amorphous Si26.2Al12.9O39N21.9 | ML-r²SCAN (remark: a learned potential made the glass) | estimated E_g including tail states 3.7 eV
amorphous Si32.6Y3.3La1.1O45.4N17.6 | ML-HSE (remark: a learned potential made the glass) | estimated E_g including tail states 4.6 eV
amorphous lanthanum silicon titanium strontium oxide (La0.48Si0.3Ti0.12Sr0.1O1.66) | ML-HSE (remark: a learned potential made the glass) | estimated E_g including tail states 5.0 eV
amorphous Si27Ti6.8Sc2.2O50.6N13.5 | ML-r²SCAN (remark: a learned potential made the glass) | estimated E_g including tail states 2.2 eV
amorphous silicon tantalum aluminum oxide (Si0.4Ta0.38Al0.22O2.08) | ML-r²SCAN (remark: a learned potential made the glass) | estimated E_g including tail states 3.8 eV
amorphous La54Sb24Ca22 oxynitride with 34% N | ML-HSE (remark: a learned potential made the glass) | estimated E_g including tail states 3.1 eV
amorphous Si67Mg33 oxide | ML-r²SCAN (remark: a learned potential made the glass) | estimated E_g including tail states 4.4 eV
amorphous silicon scandium magnesium strontium oxide (Si0.56Sc0.28Mg0.09Sr0.07O1.7) | ML-r²SCAN (remark: a learned potential made the glass) | estimated E_g including tail states 4.4 eV
amorphous S-Sb-Ga (6 at.% Sb and 4 at.% Ga, balance S) | ML-HSE (remark: a learned potential made the glass) | estimated band gap E_g excluding band-tail states 2.6 eV
amorphous Ge16S39Se45 | ML-HSE (remark: a learned potential made the glass) | estimated band gap E_g excluding band-tail states 2.7 eV
a-SiLaON (34.4 at.% Si, 2.6 at.% La, 43.5 at.% O and 19.5 at.% N) | ML-HSE (remark: a learned potential made the glass) | estimated E_g including tail states 4.5 eV
amorphous S-Ge-Ga-Se (23 at.% Ge, 23 at.% Ga and 14 at.% Se, balance S) | ML-HSE (remark: a learned potential made the glass) | estimated band gap E_g excluding band-tail states 2.4 eV
amorphous aluminum strontium silicon oxide (Al0.72Sr0.18Si0.1O1.46) | ML-HSE (remark: a learned potential made the glass) | estimated E_g including tail states 5.2 eV
amorphous S43Ta34Al23 oxide | ML-HSE (remark: a learned potential made the glass) | estimated E_g including tail states 4.8 eV
amorphous Si16.5Y13.2Sr11.6O46.9N11.7 | ML-r²SCAN (remark: a learned potential made the glass) | estimated E_g including tail states 3.3 eV
amorphous As24Si14Sb17S38Se7 | ML-r²SCAN+D3 (remark: a learned potential made the glass) | estimated band gap E_g excluding band-tail states 1.8 eV
amorphous silicon titanium aluminum oxide (Si0.63Ti0.29Al0.08O1.96) | ML-r²SCAN (remark: a learned potential made the glass) | estimated E_g including tail states 3.3 eV
amorphous Te-Ge-Se-Sb (40 at.% Ge, 15 at.% Se and 4 at.% Sb, balance Te) | ML-r²SCAN+D3 (remark: a learned potential made the glass) | estimated band gap E_g excluding band-tail states 1.0 eV
amorphous Ga-Se-As-Sb (32 at.% Se, 6 at.% As and 5 at.% Sb, balance Ga) | ML-r²SCAN+D3 (remark: a learned potential made the glass) | estimated band gap E_g excluding band-tail states 1.6 eV
amorphous Si25.3Sc10.8O58.2N5.8 | ML-r²SCAN (remark: a learned potential made the glass) | estimated E_g including tail states 3.7 eV
amorphous Se-Si-Ga-Te (16 at.% Si, 13 at.% Ga and 13 at.% Te, balance Se) | ML-r²SCAN+D3 (remark: a learned potential made the glass) | estimated band gap E_g excluding band-tail states 1.6 eV
amorphous Ge38Ga15Pd40Te7 | ML-HSE (remark: a learned potential made the glass) | estimated band gap E_g excluding band-tail states 2.3 eV
amorphous Ge32.9Al4.9O40.4N21.8 | ML-HSE (remark: a learned potential made the glass) | estimated E_g including tail states 3.5 eV
amorphous Se-Ge-As (40 at.% Ge and 9 at.% As, balance Se) | ML-r²SCAN+D3 (remark: a learned potential made the glass) | estimated band gap E_g excluding band-tail states 1.5 eV
amorphous Al33Te40S27 | ML-HSE (remark: a learned potential made the glass) | estimated band gap E_g excluding band-tail states 2.1 eV
amorphous S-Se (38 at.% Se, balance S) | ML-r²SCAN+D3 (remark: a learned potential made the glass) | estimated band gap E_g excluding band-tail states 2.1 eV
amorphous titanium tellurium tantalum oxide (Ti0.45Te0.45Ta0.1O2.05) | ML-r²SCAN (remark: a learned potential made the glass) | estimated E_g including tail states 2.5 eV
amorphous Ge47Ga12As3S38 | ML-HSE (remark: a learned potential made the glass) | estimated band gap E_g excluding band-tail states 1.8 eV
amorphous Te-Ga (27 at.% Ga, balance Te) | ML-r²SCAN+D3 (remark: a learned potential made the glass) | estimated band gap E_g excluding band-tail states 1.0 eV
amorphous Si21.7Al9.2Y7.2O49.5N12.4 | ML-HSE (remark: a learned potential made the glass) | estimated E_g including tail states 4.7 eV
amorphous Y49Si39Ta12 oxynitride with 8% N | ML-HSE (remark: a learned potential made the glass) | estimated E_g including tail states 4.7 eV
amorphous Si71Ta22La7 oxide | ML-HSE (remark: a learned potential made the glass) | estimated E_g including tail states 5.3 eV